Estimates from a network trained on simulations (not first-principles results):

We ran ML-r2SCAN shifted to the HSE06 gap on Bi3O2Cl5 (space group Pnma) and found that its refractive index at 589 nm is 2.31.